Calculated results with some random noise added

With approximate HSE06, we obtain for the C_O substitutional defect as a nearest neighbour of a single C atom replacing O in monoclinic HfO2 (remark: a level of C_O–C_O may be missing) a E_B (neutral) of 5.37 eV.